Machine-learning estimates, not calculations

At the ML-predicted r2SCAN+rVV10 level, R-3m PtTe(0001) on P21/m TiS3(001) (remark: this method failed a lab check: work of separation) shows a work of separation of 0.36 J/m².

According to ML-predicted r2SCAN+rVV10, a hcp Er(0001)/kagome CoSn(10-10) junction has a work of separation of 3.32 J/m².

At the ML-predicted r2SCAN+rVV10 level, Al3Sc(111) on BN(0001) (layered boron nitride structure) (remark: this method failed its lab check) shows a work of separation of 0.33 J/m².

At the ML-predicted r2SCAN+rVV10 level, I41/amd Mo2N(100) on I4/mcm Cr5B3(112) shows a work of separation of 4.3 J/m².

At the ML-predicted r2SCAN+rVV10 level, K(110) deposited on rutile-structured GeO$_2$(101) (remark: this method failed a lab check: a work of adhesion's change between two substrates) shows a work of separation of 1.26 J/m².

According to ML-predicted r2SCAN+rVV10, a hexagonal Mg(10-11)/hexagonal TaB$_2$(10-11) junction has a work of separation of 2.06 J/m².

According to ML-predicted r2SCAN+rVV10, a fluorite-type PtIn$_2$(111)/rhombohedral RbDyO$_2$(10-14) junction (remark: this method failed a lab check: work of separation) has a work of separation of 0.77 J/m².

According to ML-predicted r2SCAN+rVV10, a B2 TiRe(100)/hexagonal YCu$_5$(10-10) junction has a work of separation of 3.98 J/m².

According to ML-predicted r2SCAN+rVV10, a tetragonal CuMnAs(001)/cubic CdS(100) junction (remark: this method failed a lab check: work of separation) has a work of separation of 1.8 J/m².

At the ML-predicted r2SCAN+rVV10 level, a cubic MgPd(100)/hexagonal Tc(0001) junction shows a work of separation of 3.5 J/m².

According to ML-predicted r2SCAN+rVV10, a rhombohedral Sb(01-15)/hexagonal Co(0001) junction has a work of separation of 2.02 J/m².

At the ML-predicted r2SCAN+rVV10 level, a trigonal Ag$_2$F(10-10)/tetragonal Nb$_4$N$_5$(100) junction shows a work of separation of 2.45 J/m².

At the ML-predicted r2SCAN+rVV10 level, a rhombohedral Zr$_3$O(0001)/CsCl-type SmRh(111) junction shows a work of separation of 3.62 J/m².

At the ML-predicted r2SCAN+rVV10 level, a cubic LuMg(110)/half-Heusler TmNiSb(110) junction (remark: this method failed a lab check: work of separation) shows a work of separation of 2.38 J/m².

At the ML-predicted r2SCAN+rVV10 level, an orthorhombic TiGe$_2$(111)/B2 YAg(100) junction shows a work of separation of 2.96 J/m².

At the ML-predicted r2SCAN+rVV10 level, a tetragonal Co$_2$B(110)/cubic TiN(100) junction shows a work of separation of 2.88 J/m².